Surrogate-model predictions for possibly hypothetical materials.

Mg0.82Te0.11Si0.07O1.18 glass; ML-r2SCAN+rVV10 (remark: a learned potential made the glass); mass per unit volume: 3.52 g/cm3
amorphous Sb14Ge14Se53Te19; ML-HSE (remark: a learned potential made the glass); estimated energy gap excluding band tails: 1.83 eV
Sr3MgGe2O8 in C2/c, at 300 K; ML-r²SCAN; lattice contribution to thermal conductivity in the isotopically pure limit: 1.45 W m-1 K-1
monoclinic ZnAl2TiO6 in Cm; ML-r²SCAN; ΔEf: -2.95 eV atom⁻¹
amorphous Al79Bi21 oxide; ML-r2SCAN with HSE06's shift (remark: a learned potential made the glass; this method failed a lab check); estimated Tauc bandgap Eg: 4.23 eV
ScAl3(100) (Pm-3m)/Sr2TiO4(001) (I4/mmm) interface; ML-r2SCAN+rVV10 (remark: this method failed a lab check); ideal work of separation: 1.43 J/m^2
cubic NaZn3GaS5 in P213; ML-HSE; estimated energy gap: 3.32 eV
orthorhombic BaTi2O4 in Pmmn; ML-r2SCAN+U; hole effective mass mp*: 6.0 m₀
triclinic Pb2WF8 in P-1, V_F migration, ion charge: -1, path: the easiest; ML-HSE06 on a learned potential's paths; diffusion barrier: 0.25 eV
tetragonal Ga2Cu6SnSbPt6 in P4/mmm; ML-GGA-PBEsol; room-temperature resistivity: 11.5 μΩ cm
HfS2(0001) (P-3m1) covered by Ti9Se2(010) (Pbam); ML-r2SCAN+rVV10 with HSE06 band edges (remark: this method failed a lab check); n-type barrier height: 0.25 eV
monoclinic CuHPO3·2H2O in P21/c; ML-r2SCAN+rVV10; hole effective mass mp*: 12.0 m₀